In place of calculations or measurements, all entries below give a machine-learned model's estimate of what the named method would yield. Some random noise has been added.

ML-estimated HSE06 trapping energy (energy released when the neutral cluster binds one more neutral interstitial) for the defect in silicon made by adding an interstitial Co atom to a vacancy with three Sn on neighbouring lattice sites: 1.99 eV.
ML-estimated r2SCAN | the Mo_i defect at the Rh2Si/Si(111) interface (remark: an idealized interface) | interface segregation energy | about -2.1 eV
The ML-estimated HSE06 association energy (energy released on pairing, with all species neutral) for Ni substituting for B paired with an extra Cu atom between lattice sites at nearest-neighbour distance in zinc-blende BAs is 1.29 eV.
For the interface segregation energy of the Be-on-Si substitution at the Si(110) face beneath a layer of La2Ni3 (remark: an idealized interface), ML-estimated r2SCAN yields -1.8 eV.
This section concerns interstitial Ti placed at the WGe2-on-Si(110) interface (remark: an idealized interface), whose segregation energy (negative when the best interface site is more stable than a site inside the semiconductor) in ML-estimated r2SCAN is -1.3 eV.
Modelling the 1NN complex of an interstitial H atom with one Si atom in place of a host Ge atom in GeO2 (P3121) with ML-estimated HSE06, one finds that the binding energy (drop in energy from two distant neutral defects to one neutral pair) is 1.1 eV.
In the ML-estimated HSE06 description of one Sb atom in place of a host Ge atom in the first coordination shell of Co on a host lattice site in germanium, the binding energy (separated minus paired, all defects neutral) is about 1.30 eV.
Going by ML-estimated r2SCAN, the work of separation after relaxation for a film of Be(0001) on YB2(10-11) (aluminium diboride structure) with an amount of B equivalent to 1/4 ML at the interface (remark: not checked against measurements) should be about 2.1 J/m².
Q: What is the ML-estimated HSE06 pair dissociation energy (energy needed to split the neutral pair into isolated neutral defects) for Na at an interstitial site directly beside the Al interstitial in SiGe (F-43m)? A: 0.68 eV.
In ML-estimated HSE06, the overall binding energy associated with a vacancy decorated with one N and two Sb on adjacent substitutional sites in Ge (Fd-3m) (remark: all defects neutral) is about 5.0 eV.
The predicted segregation energy (best interface site versus semiconductor bulk, negative values favour pile-up) for the W5Si3/Si(111) heterointerface hosting interstitial Pd (remark: an idealized interface), using ML-estimated r2SCAN, is -1.7 eV.
We consider the Y-on-Si substitution and one Nb atom in an interstitial position on neighbouring sites in SiGe, ordered as zinc blende (the real alloy is random), for which the ML-estimated HSE06 neutral binding energy (referenced to the two isolated neutral defects, positive if pairing is favoured) is 1.82 eV.
Within the ML-estimated HSE06 approximation, the association energy (energy released on pairing, with all species neutral) for the N interstitial in the first coordination shell of substitutional P on the As site in BAs takes the value 0.9 eV.
At the ML-estimated r2SCAN level, the best-site segregation energy for the Pt_i defect at the interface of V2C (relaxed from COD 1533881) on Si(001) (remark: an idealized interface) is -2.93 eV.
Based on ML-estimated HSE06, the defect-pair binding energy (all species neutral, positive for attraction) for the first-neighbour pair formed by Mo on a host lattice site and one vanadium atom in an interstitial position in germanium is estimated at 2.8 eV.
If you need the defect binding energy (pair and separate parts all uncharged, positive means bound) for the nearest-neighbour pair of substitutional Cu on the Ge site and Hf occupying one Ge site in Ge, ML-estimated HSE06 gives 0.7 eV.
At the ML-estimated r2SCAN level, the interfacial segregation energy (energy at the preferred interface site, taking the semiconductor interior as zero) for W at an interstitial site at the interface between Mo3Si and Ge(001) (remark: an idealized interface) is -3.39 eV.
Note that the ML-estimated r2SCAN+rVV10 work of separation (relaxed separated slabs minus the joined interface, per unit area, with the impurity on its preferred side) for an overlayer of Zn(0001) on NbB(111) (CrB structure) with 7.3e14 C atoms per square centimetre at the buried interface (remark: this method has passed no lab check, and failed one on pairs that react) is 1.4 J/m2.
